Machine-learning estimates, not calculations

monoclinic HfO2 (space group P21/c), Lu on Hf's site next to a vacancy of Hf; ML-estimated HSE06; pair binding energy (positive = bound) for Fermi level at the host's own trapped hole's level 0.09 eV
wurtzite GaN (space group #186), Li–vacancy defect pair (Liᵢ–v_{N}); estimated HSE06; pair binding energy (positive = bound) for (v_{N}–Liᵢ) (q = 0) formed from v_{N} (q = -1) + Liᵢ (q = +1) 1.29 eV
monoclinic ZrO₂, Ti–In defect pair (Ti_{Zr}–In_{Zr}); ML-estimated HSE06; pair binding energy (positive = bound) for neutral defects 0.22 eV
α-quartz SiO₂, Re–N defect pair (Re_{Si}–N_{O}); estimated HSE06; pair binding energy (positive = bound) for (N_{O}–Re_{Si}) (q = +1) formed from N_{O} (q = 0) + Re_{Si} (q = +1) 2.09 eV
4H-SiC, Si–Te defect pair (Siᵢ–Te_{Si}); ML-HSE06; pair binding energy (positive = bound) for E_F at the CBM 1.79 eV
c-BN, F–Cl defect pair (F_{N}–Cl_{N}); ML-estimated HSE06; pair binding energy (positive = bound) for neutral defects 2.72 eV
θ-Al₂O₃ (space group #12), I–F defect pair (I_{O}–F_{O}); ML-HSE06; pair binding energy (positive = bound) for (F_{O}–I_{O}) (q = +3) formed from F_{O} (q = +1) + I_{O} (q = +2) -0.52 eV
bixbyite In₂O₃ (space group #206), vacancy–Ca defect pair (v_{O}–Ca_{In}); surrogate HSE06; pair binding energy (positive = bound) for (Ca_{In}–v_{O}) (q = +1) formed from Ca_{In} (q = -1) + v_{O} (q = +2) 1.02 eV
wurtzite AlN, Mo–Mn defect pair (Mo_{Al}–Mn_{Al}); ML-estimated HSE06; pair binding energy (positive = bound) for neutral defects 1.92 eV
zinc-blende GaAs (space group #216), vacancy–Ge defect pair (v_{As}–Ge_{Ga}); ML-predicted HSE06; pair binding energy (positive = bound) for (Ge_{Ga}–v_{As}) (q = -1) formed from Ge_{Ga} (q = +1) + v_{As} (q = -1) + e⁻ 0.97 eV
diamond cubic Si (space group Fd-3m), S on Si's site next to interstitial Ni; estimated HSE06; pair binding energy (positive = bound) for (S_{Si}–Niᵢ) (q = +1) formed from S_{Si} (q = +1) + Niᵢ (q = 0) 0.2 eV
diamond (C), Na–Bi defect pair (Naᵢ–Bi_{C}); ML-HSE06; pair binding energy (positive = bound) for (Bi_{C}–Naᵢ) (q = +2) formed from Bi_{C} (q = +1) + Naᵢ (q = +1) -0.81 eV
monoclinic Ga₂O₃, S–Nb defect pair (S_{O}–Nb_{Ga}); ML-HSE06; pair binding energy (positive = bound) for neutral defects -0.06 eV
ZnGaInO₄ (space group #10), F–Re defect pair (Fᵢ–Re_{Ga}), an ordered alloy; ML-estimated HSE06; pair binding energy (positive = bound) for (Re_{Ga}–Fᵢ) (q = 0) formed from Re_{Ga} (q = +1) + Fᵢ (q = -1) 0.72 eV
bixbyite Y₂O₃, H–Mg defect pair (Hᵢ–Mg_{Y}); surrogate HSE06; pair binding energy (positive = bound) for (Mg_{Y}–Hᵢ) (q = +1) formed from Mg_{Y} (q = 0) + Hᵢ (q = +1) 0.39 eV
2H-MoS2 (space group P63/mmc), Li on Mo's site next to Si on Mo's site; ML-estimated HSE06; pair binding energy (positive = bound) for neutral defects 1.04 eV